Machine-learning estimates, not calculations

Formula	Method	Remark	Result
film of RuAl(110) on LiTaO3(11−20)	surrogate r2SCAN+rVV10	this method failed a lab check: a work of adhesion's change between two substrates	ideal work of separation (W_sep) 1.95 J/m^2
Cmcm Fe3Al2Si4(010) on Fm-3m ZrO2(110)	surrogate r2SCAN+rVV10	this method failed a lab check: work of separation	separation work 2.6 J/m^2
fcc Ni(111)/orthorhombic Ag3Sn(100) junction	surrogate r2SCAN+rVV10	-	separation work 2.74 J/m^2
hexagonal WC(10-10)/cubic CuI(100) junction	surrogate r2SCAN+rVV10	this method failed a lab check: work of separation	separation work 1.1 J/m^2
hexagonal Ru2B3(10-11)/cubic LaSe(100) junction	surrogate r2SCAN+rVV10	-	separation work 2.2 J/m^2
orthorhombic Te2SO7(110)/orthorhombic RuSb2(010) junction	surrogate r2SCAN+rVV10	-	separation work 0.5 J/m^2
film of La(001) on NbN(001)	surrogate r2SCAN+rVV10	this method has passed no lab check, and failed one on pairs that react	ideal work of separation (W_sep) 1.98 J/m^2
Fm-3m YSb(100) on Fm-3m YP(100)	surrogate r2SCAN+rVV10	-	separation work 0.7 J/m^2
CsCl-type ThTe(111)/TiO2(101) [P42/mnm] junction	surrogate r2SCAN+rVV10	this method failed a lab check: work of separation	separation work 2.81 J/m^2
rhombohedral Sb(0001)/monoclinic Bi2O3(010) junction	surrogate r2SCAN+rVV10	this method failed a lab check: work of separation	separation work 0.27 J/m^2
trigonal Co2AlSi2(0001)/cubic ZrC(100) junction	surrogate r2SCAN+rVV10	-	separation work 2.72 J/m^2
tetragonal TaAs(001)/orthorhombic InOF(101) junction	surrogate r2SCAN+rVV10	this method failed a lab check: work of separation	separation work 3.05 J/m^2
hexagonal WSe2(0001)/hexagonal InGaO3(0001) junction	surrogate r2SCAN+rVV10	-	separation work 0.26 J/m^2
cubic LaTe(100)/orthorhombic Pt3Ge2(100) junction	surrogate r2SCAN+rVV10	-	separation work 2.25 J/m^2
P21/m TaSe3(10-2) on Fm-3m Cu(100)	surrogate r2SCAN+rVV10	-	separation work 1.42 J/m^2
orthorhombic Ba2ZnSb2(110)/cubic AgBr(111) junction	surrogate r2SCAN+rVV10	-	separation work 1.01 J/m^2
rhombohedral LiTaO3(11-20)/orthorhombic TlF3(010) junction	surrogate r2SCAN+rVV10	-	separation work 1.94 J/m^2
Rh(001) on LiAlO2(100) (γ-LiAlO2 structure)	surrogate r2SCAN+rVV10	this method failed a lab check: a work of adhesion's change between two substrates	ideal work of separation (W_sep) 0.94 J/m^2
P4mm PbTiO3(100) on F-43m AlAs(100)	surrogate r2SCAN+rVV10	-	separation work 1.86 J/m^2
cubic NiAl(110)/rhombohedral NaTmS2(10-14) junction	surrogate r2SCAN+rVV10	this method failed a lab check: work of separation	separation work 1 J/m^2
orthorhombic Ti6Ge5(010)/L12 CuAu3(100) junction	surrogate r2SCAN+rVV10	-	separation work 3.12 J/m^2
tetragonal Nb3Si(110)/B2 YAg(110) junction	surrogate r2SCAN+rVV10	-	separation work 2.86 J/m^2
α-MoB(001)/rhombohedral NaScO2(10-14) junction	surrogate r2SCAN+rVV10	this method failed a lab check: work of separation	separation work 1.63 J/m^2
Fm-3m YP(100) on P63/mmc Al5C3N(0001)	surrogate r2SCAN+rVV10	this method failed a lab check: work of separation	separation work 0.84 J/m^2
Ga(010) on NiSi(210) (MnP structure)	surrogate r2SCAN+rVV10	this method has passed no lab check, and failed one on pairs that react	ideal work of separation (W_sep) 2.25 J/m^2
fcc Pb(100)/cubic BaZrO3(110) junction	surrogate r2SCAN+rVV10	this method failed a lab check: work of separation	separation work 0.51 J/m^2
Fm-3m Rh(111) on Pm-3m Cu3Au(111)	surrogate r2SCAN+rVV10	-	separation work 4.09 J/m^2
R-3m PtCoO2(01-12) on P42/mnm ZnF2(100)	surrogate r2SCAN+rVV10	this method failed a lab check: work of separation	separation work 0.94 J/m^2
cubic BAs(100)/tetragonal BaS3(001) junction	surrogate r2SCAN+rVV10	-	separation work 1.12 J/m^2
Fm-3m Pt(100) on I4/mmm Y2BiO2(101)	surrogate r2SCAN+rVV10	-	separation work 2.57 J/m^2
cubic LuRh2(110)/tetragonal TaP(103) junction	surrogate r2SCAN+rVV10	-	separation work 3.7 J/m^2
I41/amd CaCrO4(100) on Fm-3m Rb2PbCl6(111)	surrogate r2SCAN+rVV10	-	separation work 0.4 J/m^2